Estimated by a model fitted to DFT

At the surrogate HSE06 level, the complex formed by a lithium interstitial defect and silicon substituting for gallium in GaAs shows a complex binding energy (positive means attraction) for neutral pair from neutral constituents of -0.13 eV.